Estimates, from a fitted model

# ML-estimated bandgap [eV]; ML-estimated thermal conductivity [W/(m K)]
SiAgPtS2: 1.51 1.26
Ba4WN4Br2 (P2_1/m, no. 11): 2.66 1.38
LiBi3O5: 2.69 1.44
CeGeO4: 2.91 8.0
CoK2Se0.03Te1.97: 1.66 1.12
Cu2Si0.8Ga0.2S3 (Cc, no. 9): 2.35 1.60
Cu0.55Ga0.66Ge0.34S2 (I-42d, no. 122): 2.47 2.28
Ag2CdSiTe4: 1.43 0.57
Sr3Sn2O6.85S0.15: 3.97 2.20
Eu3AgCNCl2: 1.34 1.50
Sb1.6Cr0.4Te3: 0.18 0.93
SrSc2Se4: 1.81 1.85
CdGePbS4: 2.24 0.82
AlZnFeO4: 2.44 6.8
InO4Sb: 3.54 29.7
SrYbC4N7 (P6_3mc, no. 186): 3.42 4.45
DyTe4P: 0.78 1.14
BaBi2O4: 3.00 1.63
Cu2.82Co0.18NO0.396: 1.50 2.70
AgAsSe (Pnma): 0.69 0.62
Sr2FeNbO6: 2.12 3.41
K0.8Cs0.2Ag5Te3: 0.64 0.189
LiRhS2: 1.09 4.69
TaHO2: 3.38 14.2